A fitted model's guesses for materials that may not exist (not calculations).

Within ML-r2SCAN with HSE06 band edges, interstitial H in K3Sr2SbO6 in C2/m (in the growth that favours it most) (remark: further charges may be stable) is found to have a midgap formation energy of 0.37 eV.

Within an ML model of the study of a defect (r2SCAN+rVV10, against HSE06's band edges), a H interstitial defect (H<sub>i</sub>) in Mg<sub>2</sub>CdSeS<sub>2</sub> in Cmc2<sub>1</sub>, #36 (remark: further charges may be stable) is found to have a defect formation energy for a midgap Fermi level, minimized over the allowed atomic chemical potentials of 1.64 eV.

Within ML-r2SCAN with HSE06 band edges, Y at the Sr position (YSr) in Sr<sub>6</sub>CaHf(BO<sub>3</sub>)<sub>6</sub> in R-3, #148 (in the growth environment that most promotes this defect) (remark: further charges may be stable) is found to have a midgap formation energy of -0.49 eV.

Within ML-r2SCAN with HSE06 band edges, N at the O position (NO) in Bi<sub>3</sub>ScO<sub>6</sub> in R-3, #148 (in the growth environment that most promotes this defect) (remark: further charges may be stable) is found to have a midgap formation energy of 2.60 eV.

P vacancy in Cd2Sn2SbP3 in C2 (in the growth that favours it most) was studied in ML-r2SCAN with HSE06 band edges (remark: further charges may be stable), where its midgap formation energy equals 1.27 eV.

A H interstitial defect (H<sub>i</sub>) in zircon-type HoAsO<sub>4</sub> (in the growth environment that most promotes this defect) was studied in ML-r2SCAN with HSE06 band edges (remark: further charges may be stable), where its midgap formation energy equals 0.92 eV.

Within an ML model of the study of a defect (r2SCAN+rVV10, against HSE06's band edges), N at the Se position (NSe) in LiZn<sub>2</sub>AlSe<sub>4</sub> in Pc, #7 (remark: further charges may be stable) is found to have a defect formation energy for a midgap Fermi level, minimized over the allowed atomic chemical potentials of 1.78 eV.

Within ML-r2SCAN with HSE06 band edges, O at the F position (OF) in LaSF in P4/nmm, #129 (in the growth environment that most promotes this defect) (remark: further charges may be stable) is found to have a midgap formation energy of 0.26 eV.

Within ML-r2SCAN with HSE06 band edges, a vacancy on the O sublattice (VO) in Sc<sub>2</sub>O<sub>3</sub> in Pbcn, #60 (in the growth environment that most promotes this defect) (remark: further charges may be stable) is found to have a midgap formation energy of -0.99 eV.

Within ML-r2SCAN with HSE06 band edges, Pt at the H position (PtH) in C<sub>9</sub>H<sub>15</sub>N<sub>9</sub>OZn in Cc, #9 (in the growth environment that most promotes this defect) (remark: further charges may be stable) is found to have a midgap formation energy of 3.37 eV.

Within ML-r2SCAN with HSE06 band edges, the Ca self-interstitial (Ca<sub>i</sub>) in Ca<sub>2</sub>CoScO<sub>6</sub> in P2<sub>1</sub>/c, #14 (in the growth environment that most promotes this defect) (remark: further charges may be stable) is found to have a midgap formation energy of 3.75 eV.

Interstitial S in GdSF in P4/nmm (in the growth that favours it most) was studied in ML-r2SCAN with HSE06 band edges (remark: further charges may be stable), where its midgap formation energy equals 3.58 eV.

Within an ML model of the study of a defect (r2SCAN, against HSE06's band edges), Pb at the Mg position (PbMg) in MgBe<sub>7</sub>O<sub>8</sub> in P3m1, #156 (remark: further charges may be stable) is found to have a defect formation energy for a midgap Fermi level, minimized over the allowed atomic chemical potentials of 3.66 eV.

I at the Se position (ISe) in In<sub>3</sub>AsSe<sub>3</sub> in Cm, #8 (in the growth environment that most promotes this defect) was studied in ML-r2SCAN+rVV10 with HSE06 band edges (remark: further charges may be stable), where its midgap formation energy equals 0.33 eV.

Within ML-r2SCAN with HSE06 band edges, a vacancy on the P sublattice (VP) in Sc<sub>7</sub>In<sub>7</sub>Ga<sub>2</sub>P<sub>16</sub> in P-42<sub>1</sub>m, #113 (in the growth environment that most promotes this defect) (remark: further charges may be stable) is found to have a midgap formation energy of 1.27 eV.

Within an ML model of the study of a defect (r2SCAN, against HSE06's band edges), Ge at the O position (GeO) in K<sub>2</sub>TlInO<sub>4</sub> in R-3m, #166 (remark: further charges may be stable) is found to have a defect formation energy for a midgap Fermi level, minimized over the allowed atomic chemical potentials of 5.20 eV.

A S-on-As antisite defect (SAs) in ScAsS<sub>3</sub> in Pnma, #62 (in the growth environment that most promotes this defect) was studied in ML-r2SCAN+rVV10 with HSE06 band edges (remark: further charges may be stable), where its midgap formation energy equals 0.99 eV.

Within ML-r2SCAN with HSE06 band edges, O at the N position (ON) in C<sub>22</sub>H<sub>12</sub>N<sub>6</sub>NiS<sub>4</sub> in P-1, #2 (in the growth environment that most promotes this defect) (remark: further charges may be stable) is found to have a midgap formation energy of 1.25 eV.

A vacancy on the Sr sublattice (VSr) in SrTe<sub>2</sub>O<sub>5</sub> in Pbcn, #60 (in the growth environment that most promotes this defect) was studied in ML-r2SCAN with HSE06 band edges (remark: further charges may be stable), where its midgap formation energy equals 1.10 eV.

Within an ML model of the study of a defect (r2SCAN+rVV10, against HSE06's band edges, with one trapped carrier's self-interaction removed), Te at the As position (TeAs) in RbCdAs in Pnma, #62 (remark: further charges may be stable) is found to have a defect formation energy for a midgap Fermi level, minimized over the allowed atomic chemical potentials of 0.51 eV.

Interstitial C in Ta3N5 in Cmcm was studied in an ML model of the study of a defect (r2SCAN, against HSE06's band edges) (remark: further charges may be stable), where its defect formation energy for a midgap Fermi level, minimized over the allowed atomic chemical potentials equals 1.03 eV.

Within ML-r2SCAN+rVV10 with HSE06 band edges, a H interstitial defect (H<sub>i</sub>) in ScGeTe<sub>3</sub> in P-31m, #162 (in the growth environment that most promotes this defect) (remark: further charges may be stable) is found to have a midgap formation energy of 1.59 eV.

A Sn interstitial defect (Sn<sub>i</sub>) in Cu<sub>2</sub>HfTe<sub>3</sub> in C2/m, #12 (in the growth environment that most promotes this defect) was studied in ML-r2SCAN with HSE06 band edges (remark: further charges may be stable), where its midgap formation energy equals 1.99 eV.

Within an ML model of the study of a defect (r2SCAN, against HSE06's band edges), Si at the N position (SiN) in SrScZrN<sub>3</sub> in I4mm, #107 (remark: further charges may be stable) is found to have a defect formation energy for a midgap Fermi level, minimized over the allowed atomic chemical potentials of 3.44 eV.